Estimated by a model fitted to DFT

Formula  Functional  Remark  Result
I41/amd MoB(001) on Fm-3m Cs2PtCl6(100)  ML-estimated r2SCAN+rVV10  this method failed a lab check: work of separation  work per unit area to separate the interface into two free surfaces 0.24 J/m2
W (110)/Sr-terminated SrSnO<sub>3</sub> (010) interface  ML-estimated r2SCAN+rVV10  this method failed a lab check: a work of adhesion's change between two substrates  reversible work per unit area to separate the interface into two free surfaces 1.35 J/m2
Pm-3n Mo3Ga(110) on Fm-3m K2Te(110)  ML-estimated r2SCAN+rVV10  this method failed a lab check: work of separation  work per unit area to separate the interface into two free surfaces 1.1 J/m2
PtIn<sub>2</sub> (111) (Fm-3m)/V<sub>5</sub>Si<sub>3</sub> (101) (I4/mcm) interface  ML-estimated r2SCAN+rVV10  -  work per unit area to separate the interface into two free surfaces 2.46 J/m2
Ni (111)/Ca-terminated CaTiO<sub>3</sub> (010) interface  ML-estimated r2SCAN+rVV10  this method failed a lab check: a work of adhesion's change between two substrates  reversible work per unit area to separate the interface into two free surfaces 1.19 J/m2
P-3m1 Ti2O(10-10) on I41/a CaWO4(101)  ML-estimated r2SCAN+rVV10  this method failed a lab check: work of separation  work per unit area to separate the interface into two free surfaces 1.68 J/m2
TmIn<sub>3</sub> (100) (Pm-3m)/MnPt (110) (P4/mmm) interface  ML-estimated r2SCAN+rVV10  -  work per unit area to separate the interface into two free surfaces 2.78 J/m2
P-3m1 PtTe2(0001) on P4/nmm BiOI(001)  ML-estimated r2SCAN+rVV10  this method failed a lab check: work of separation  work per unit area to separate the interface into two free surfaces 0.25 J/m2
PrMg<sub>2</sub> (100) (Fd-3m)/BaZrO<sub>3</sub> (100) (Pm-3m) interface  ML-estimated r2SCAN+rVV10  this method failed a lab check: work of separation  work per unit area to separate the interface into two free surfaces 1.94 J/m2
In (101)/YB-terminated YB<sub>2</sub> (11−21) interface  ML-estimated r2SCAN+rVV10  this method has passed no lab check, and failed one on pairs that react  reversible work per unit area to separate the interface into two free surfaces 1.55 J/m2
F-43m ThNiSn(110) on F-43m TiPtGe(110)  ML-estimated r2SCAN+rVV10  -  work per unit area to separate the interface into two free surfaces 2.66 J/m2
I4/mmm TiH2(101) on P-3m1 Ba3MgNb2O9(01-11)  ML-estimated r2SCAN+rVV10  this method failed a lab check: work of separation  work per unit area to separate the interface into two free surfaces 1.17 J/m2
Sr (10-10) (P6<sub>3</sub>/mmc)/Ta<sub>2</sub>N (11-2-1) (P-31m) interface  ML-estimated r2SCAN+rVV10  -  work per unit area to separate the interface into two free surfaces 1.75 J/m2
I-42d AgGaSe2(101) on I-4m2 KGa3(112)  ML-estimated r2SCAN+rVV10  -  work per unit area to separate the interface into two free surfaces 0.83 J/m2
BaWO<sub>4</sub> (112) (I4<sub>1</sub>/a)/Sr<sub>4</sub>As<sub>2</sub>O (001) (I4/mmm) interface  ML-estimated r2SCAN+rVV10  -  work per unit area to separate the interface into two free surfaces 0.52 J/m2
Pm-3n V3Si(110) on Cmcm YSi(111)  ML-estimated r2SCAN+rVV10  -  work per unit area to separate the interface into two free surfaces 3.17 J/m2
Cr<sub>3</sub>C<sub>2</sub> (001) (Pnma)/Cu<sub>2</sub>HgSiTe<sub>4</sub> (001) (I-42m) interface  ML-estimated r2SCAN+rVV10  this method failed a lab check: work of separation  work per unit area to separate the interface into two free surfaces 2.32 J/m2
BaO<sub>2</sub> (001) (I4/mmm)/BaTe<sub>3</sub> (001) (P-42<sub>1</sub>m) interface  ML-estimated r2SCAN+rVV10  -  work per unit area to separate the interface into two free surfaces 0.25 J/m2
TbHg (100) (Pm-3m)/YAg (100) (Pm-3m) interface  ML-estimated r2SCAN+rVV10  -  work per unit area to separate the interface into two free surfaces 2.82 J/m2
Na<sub>3</sub>OCl (100) (Pm-3m)/PtGeSe (100) (Pca2<sub>1</sub>) interface  ML-estimated r2SCAN+rVV10  -  work per unit area to separate the interface into two free surfaces 1.46 J/m2
NbN (100) (Fm-3m)/Y<sub>2</sub>Ti<sub>2</sub>O<sub>7</sub> (100) (Fd-3m) interface  ML-estimated r2SCAN+rVV10  this method failed a lab check: work of separation  work per unit area to separate the interface into two free surfaces 1.45 J/m2
PtGe (101) (Pnma)/Na (110) (Im-3m) interface  ML-estimated r2SCAN+rVV10  -  work per unit area to separate the interface into two free surfaces 1.62 J/m2
Ti<sub>5</sub>Si<sub>4</sub> (001) (P4<sub>1</sub>2<sub>1</sub>2)/KCl (100) (Fm-3m) interface  ML-estimated r2SCAN+rVV10  this method failed a lab check: work of separation  work per unit area to separate the interface into two free surfaces 0.62 J/m2
Zr<sub>3</sub>O (11-23) (R-3c)/WSe<sub>2</sub> (0001) (P6<sub>3</sub>/mmc) interface  ML-estimated r2SCAN+rVV10  this method failed a lab check: work of separation  work per unit area to separate the interface into two free surfaces 1.18 J/m2
YN (100) (Fm-3m)/ZrO<sub>2</sub> (110) (Fm-3m) interface  ML-estimated r2SCAN+rVV10  -  work per unit area to separate the interface into two free surfaces 2.35 J/m2
Sr<sub>3</sub>SnO (110) (Pm-3m)/Ti<sub>5</sub>Si<sub>3</sub> (10-10) (P6<sub>3</sub>/mcm) interface  ML-estimated r2SCAN+rVV10  -  work per unit area to separate the interface into two free surfaces 1.53 J/m2
Mo<sub>3</sub>Si (110) (Pm-3n)/Ti<sub>3</sub>AlN (100) (Pm-3m) interface  ML-estimated r2SCAN+rVV10  -  work per unit area to separate the interface into two free surfaces 3.82 J/m2
TiSi<sub>2</sub> (001) (Fddd)/TiH<sub>2</sub> (101) (I4/mmm) interface  ML-estimated r2SCAN+rVV10  -  work per unit area to separate the interface into two free surfaces 2.5 J/m2
I4/m Ti5Te4(100) on Fm-3m K2Te(111)  ML-estimated r2SCAN+rVV10  this method failed a lab check: work of separation  work per unit area to separate the interface into two free surfaces 0.18 J/m2
TaB (010) (Cmcm)/Na<sub>2</sub>HgO<sub>2</sub> (110) (I4/mmm) interface  ML-estimated r2SCAN+rVV10  this method failed a lab check: work of separation  work per unit area to separate the interface into two free surfaces 3.99 J/m2
R-3m HgIn(10-14) on P42/mnm RuO2(110)  ML-estimated r2SCAN+rVV10  -  work per unit area to separate the interface into two free surfaces 1.58 J/m2
TiSi (210) (Pnma)/Ta<sub>2</sub>Se (001) (P4/nmm) interface  ML-estimated r2SCAN+rVV10  -  work per unit area to separate the interface into two free surfaces 0.73 J/m2